Surrogate-model predictions

P4/mbm Hf3Si2(100) on Pm-3n V3Sb(100) by ML-r2SCAN+rVV10 => work of separation 3.8 J/m²
Cmcm YGe(010) with a Fm-3m lanthanum dihydride (111) overlayer by ML-r2SCAN+rVV10 => work of separation 1.6 J/m²
Pbcn dimolybdenum carbide (010) with a Pm-3m VIr₃(111) overlayer by ML-r2SCAN+rVV10 => work of separation 5.2 J/m²
Fm-3m TaN(100) on P3121 IrGe4(10-10) by ML-r2SCAN+rVV10 => work of separation 1.9 J/m²
Fd-3m SrPd₂(100) with a Pm-3m HoTl(110) overlayer by ML-r2SCAN+rVV10 => work of separation 2.5 J/m²
P6₃/mmc hafnium(0001) with a Pnnm copper diselenide (010) overlayer by ML-r2SCAN+rVV10 => work of separation 3.5 J/m²
P63/mmc Co(0001) on F-43m AlP(111)A by ML-r2SCAN+rVV10 (remark: this method failed a lab check: work of separation) => work of separation 2.7 J/m²
Fm-3m TaC(100) on Im-3m Fe(100) by ML-r2SCAN+rVV10 => work of separation 3 J/m²
C2/m tantalum diarsenide (10-1) with a P6₃/mmc vanadium aluminum carbide (10-10) overlayer by ML-r2SCAN+rVV10 => work of separation 1.4 J/m²
Ca(111) on N-ended TaN(10−12) (tungsten carbide structure) by ML-r2SCAN+rVV10 (remark: this method has passed no lab check, and failed one on pairs that react) => work of separation 2.7 J/m²
P4/mmm TiAlN₂(001) [rock salt (100)] with a P-3m1 palladium ditelluride (0001) overlayer by ML-r2SCAN+rVV10 => work of separation 1.5 J/m²
zinc(0001)–Pb-terminated lead titanate (100) interface by ML-r2SCAN+rVV10 (remark: this method failed a lab check: a work of adhesion's change between two substrates) => work of separation 0.5 J/m²